Estimates, from a fitted model

# ML-estimated volume per atom [Å^3]; ML-estimated formation enthalpy [eV/atom]; ML-estimated Debye temperature [K]; ML-estimated bulk modulus B [GPa]; ML-estimated Young's modulus [GPa]
Sn5SO8 13.95 -1.76 389 109 140
SmAs5O14 (P21/c) 13.39 -1.79 385 67 90
LiMo2Ga2FeSe11 24.5 -0.59 206 32.0 42.5
GaBMoO6 12.24 -2.18 388 53 79
Ba2Y3P2O2 23.3 -2.21 299 74 100
NaYb2F7 12.93 -4.00 349 71 98
Au6H8N2F2O9 12.24 -0.45 177 29.8 25.5
La2BiWS6 23.6 -1.47 237 60 68
La6CCl12 27.1 -2.53 227 44.3 45.4
ZrRePd4 15.36 -0.47 320 210 233
LiVSe4 22.5 -0.72 197 24.5 31.6
SrKSeCl 30.7 -2.26 236 28.2 43.3
Sr2MnZn2As2S2 22.1 -1.19 250 52 81
DyAl3 19.27 -0.45 402 77 132
BaHgSiS4 25.6 -1.22 208 36.2 44.8
NiH2S0.6O1.4 9.57 -0.91 392 45.4 68